Machine-learning estimates, not calculations

{"formula": "monoclinic HfO2", "case": "N_i interstitial beside an extra, interstitial nitrogen atom", "xc": "ML-estimated HSE06", "energy lowering upon pairing, N_i(+1) + N_i(+1) → N_i–N_i(+2) [eV]": 1.54}
{"formula": "wurtzite GaN", "case": "single Ti atom replacing Ga adjacent to one Cd atom in place of a host Ga atom", "xc": "surrogate HSE06", "binding energy (Fermi level at mid-gap) [eV]": 0.66}